Read every value below as a machine-learned estimate of what the stated method would give, not as a calculation or measurement. Some random noise has been added.

The surrogate HSE06 value of the pair binding energy (neutral defects, positive means attraction) for the (Cu(i) + Nb(Sc)) complex in cubic Sc2O3 is -0.3 eV.
The table lists the surrogate HSE06 binding energy (positive if they attract) (between neutral defects) for a Li_i-Co_i pair in h-boron nitride as 1.76 eV.
We consider interstitial Nb next to interstitial Ni in zinc-blende GaP (F-43m), for which the surrogate HSE06 binding energy (energy cost of separating the pair) for neutral defects is 1.0 eV.
This section concerns the F_i-S_Si associate in zinc-blende SiGe (ordered alloy structure), whose pairing energy for neutral pair from neutral constituents (positive if bound) in surrogate HSE06 is about 1.2 eV.
The surrogate r2SCAN+rVV10 data give the relaxed separation work (lower of the values for leaving the impurity on the film or on the substrate) for an interface holding B at an areal density of 3.0 nm^-2 between Sc(0001) and VB(101) (remark: this method has passed no lab check, and failed one on pairs that react) as 4.2 J m⁻².
For the best-site segregation energy of C at a site normally held by Si at the junction of ZrW2 and Si(110) (remark: an idealized interface), surrogate r2SCAN yields about -0.6 eV.
Applied to a W–H defect pair (W_i–H_i) in Ge, surrogate HSE06 gives the binding energy of the complex for neutral defects (> 0 is attractive) as 1.78 eV.
The segregation energy (negative when the best interface site is more stable than a site inside the semiconductor) for a-SiO1.22N0.52 on Si(100) with one vanadium atom in an interstitial position at the interface (remark: an idealized interface; a learned potential made the glass), according to surrogate r2SCAN, is about -0.12 eV.
We consider one As atom in place of a host Si atom at the buried interface of HfZn2-covered Si(110) (remark: an idealized interface), for which the surrogate r2SCAN best-site segregation energy (interface minus semiconductor interior) is -1.1 eV.
Checked the surrogate HSE06 sequential binding energy (energy with which the preformed neutral cluster holds one further neutral interstitial) for Si containing a single vanadium interstitial attached to a vacancy with one Al on neighbouring lattice sites and got about 2.49 eV.
If you need the binding energy (positive if bound) for neutral defects for Hfᵢ-Auᵢ in zinc-blende BAs, surrogate HSE06 gives 2.19 eV.
If you need the binding energy (neutral pair from neutral constituents, positive = bound) for an As_Si-Pd_i pair in diamond cubic Si, surrogate HSE06 gives 0.4 eV.
